Estimated by a model fitted to DFT

According to surrogate HSE06, the Ti_Si-Cu_i complex in zircon-type HfSiO4 (remark: shallow levels aren't counted) has a transition level above valence band (+3/+2) of 0.51 eV.
At the estimated HSE06 level, the 0 state of Pt on the Si site paired with a Si vacancy in Si (Fd-3m) (diamond-cubic) shows a migration barrier of 1.44 eV.